Machine-learning estimates (not first-principles results)

At the ML-r2SCAN meta-GGA level, KNa3SeSO6 (space group No. 167) shows a static εr of 7.

At the ML-r²SCAN and HSE06 level, GaCoGe2Sb2O12 (space group No. 188) shows a static εr of 13.

According to ML-DFT (PBEsol), Ba2Ca2OSe2F2 (space group No. 139) has a static εr of 14.

According to ML-r2SCAN meta-GGA, Ba13Y2Ti16O48 (space group R3m) has a static εr of 64.